# Predictions of a model fitted to DFT for possibly hypothetical materials

Crystal; Space group; Theory; Predicted least direct gap with spin-orbit coupling [eV]
Au₂K₄O; I4/mmm, tetragonal; ML-DFT-r2SCAN; 0.74
Al₂As₄CdSi; I4̄, tetragonal; ML-DFT-HSE06; 1.96
potassium strontium vanadate (KSrVO₄); P2₁2₁2₁, orthorhombic; ML-GW (G₀W₀@r2SCAN); 6.73
Ba₃In₃N₅; C2/c, monoclinic; ML-DFT-r2SCAN; 1.19
AsCsSb₃Sn₆Th₂; P1, triclinic; ML-GW (G₀W₀@r2SCAN); 0.81
AgAl₂Br₈Cs; P3̄, trigonal; ML-DFT-HSE06; 4.51
Al₂AsS₂Tl; I4̄m2, tetragonal; ML-GW (G₀W₀@HSE06); 2.35
AsO₇YZn₃; Pmmn, orthorhombic; ML-DFT-r2SCAN; 2.40
Ca₂O₈Pb₃; R3̄m, rhombohedral; ML-GW (G₀W₀@r2SCAN); 2.85
F₄KNaZn; I4mm, tetragonal; ML-DFT-HSE06; 7.20
Cs₆OTe₂; P3̄m1, trigonal; ML-r2SCAN+rVV10; 2.11
CuGaCrS3; Pnnm; ML-DFT-HSE06; 1.65
CuO₆Sc₂Te; Pbcm, orthorhombic; ML-DFT-HSE06; 3.12
Sr2TiSe2Te2; P21/m; ML-DFT-HSE06; 1.79
CaCdSn2P4O16; C2/m; ML-DFT-r2SCAN; 4.08
KMnPaS₄; Imm2, orthorhombic; ML-DFT-HSE06; 2.17
AsBO₆Ti; P3̄1c, trigonal; ML-DFT-HSE06; 3.72
ZnB2Se3S; P1; ML-DFT-HSE06; 3.17
Ag₂HgS₄Si; Pmn2₁, orthorhombic; ML-DFT-r2SCAN; 1.02
GdO₈TlW₂; C2/c, monoclinic; ML-DFT-r2SCAN; 3.46
Mg8Sb8ClO16F7; P-1; ML-DFT-HSE06; 4.15
O₈SbSe₂Tl; Pnma, orthorhombic; ML-DFT-HSE06; 4.51
cadmium iodide (CdI₂); P3̄m1, trigonal; ML-r2SCAN+rVV10; 2.69
F₆KLiTh; P3̄, trigonal; ML-DFT-HSE06; 9.07
ClCs₂F; P4/nmm, tetragonal; ML-DFT-HSE06; 6.30
ordered HgSe₀.₂Te₀.₈; I4̄m2, tetragonal; ML-GW (G₀W₀@r2SCAN); 0.13
C8H16N2S4; P21/c; ML-r2SCAN+rVV10; 3.46
Ba₈O₁₃Pb₃Pt; P4̄2₁m, tetragonal; ML-DFT-HSE06; 2.84
CaCl₈Cs₆; R3̄, rhombohedral; ML-r2SCAN+rVV10; 5.30
BrCdHSe; C2/m, monoclinic; ML-DFT-HSE06; 2.93
Sb(SeO3)Cl; P21/c; ML-r2SCAN+rVV10; 3.82
CoO₆Sr₂Ta; Fm3̄m, cubic; ML-DFT-r2SCAN; 1.83